Crystal & Functional & Remark & Work of separation [J/m^2] \\
\hline
2L-Bi2Te3 & ML-r2SCAN+rVV10 & this method failed a lab check & 0.30 \\
2L-ZnOsTeO6 & ML-r2SCAN+rVV10 & this method failed a lab check & 0.50 \\
2L-CuC3AsH4I & ML-r2SCAN+rVV10 & this method failed a lab check & 0.22 \\
2L-ThTe3 & ML-r2SCAN+rVV10 & this method failed a lab check & 0.29 \\
2L-GaCrTe & ML-r2SCAN+rVV10 & this method failed a lab check & 0.34 \\
2L-Cu3S2O6Br2 & ML-r2SCAN+rVV10 & this method failed a lab check & 0.25 \\
2L-BaCNSeCl(H2O) & ML-r2SCAN+rVV10 & this method failed a lab check & 0.52 \\
2L-GeH & ML-r2SCAN+rVV10 & this method failed a lab check & 0.22 \\